crystal & space group & system & functional & remark & result \\
\hline
Pt$_3$Sn (111)/anti-CdI2-type tantalum hemicarbide (01$\bar{1}$2) interface & - & - & ML-r2SCAN+rVV10 & this method failed a lab check & work of separation 4.1 J/m² \\
CoHfMn2 & P4/mmm & - & ML-r2SCAN meta-GGA & - & estimated band gap 0.0 eV \\
monoclinic zirconium fluoride & P2$_1$/c & interstitial fluorine & ML-HSE06 hybrid DFT & further charges may be stable & transition level above valence band (+1/0) 1.4 eV \\
tetragonal gallium antimonate & I4$_1$md & - & ML-r2SCAN+U and HSE06 & - & static dielectric constant 12 \\
rhombohedral rhodium trifluoride & R$\bar{3}$c & hydrogen at an interstitial site & ML-HSE06 hybrid DFT & further charges may be stable & transition level above valence band (0/-1) 2.8 eV \\
monoclinic cadmium metavanadate & C2/c & (110) surface plane, from the bulk band edges & ML-r2SCAN+U & - & ionization energy 8.3 eV \\
Li(110) on ZrO2(110) (polar orthorhombic hafnia structure) & - & - & ML-r2SCAN+rVV10 & this method failed a lab check & work of separation 1.6 J/m² \\
D022 Ni$_3$W & - & (111) surface plane & ML-r2SCAN meta-GGA & - & work function 4.8 eV \\
orthorhombic Y$_4$PaGaO & Cmcm & - & ML-r2SCAN meta-GGA & - & plasma frequency 1.7 eV \\
a-Si$_{0.66}$Y$_{0.19}$La$_{0.15}$O$_{0.993}$N$_{0.558}$ & - & - & ML-r2SCAN meta-GGA & a learned potential made the glass & estimated gap with tail states 3.4 eV \\
a-B$_{23}$Ta$_{41}$Te$_{28}$Se$_8$ & - & - & ML-r2SCAN+rVV10 & a learned potential made the glass & density 9.6 g/cm³ \\
hexagonal LaMg$_4$Ag & P$\bar{6}$2m & - & ML-r2SCAN meta-GGA & - & plasma frequency 3.2 eV \\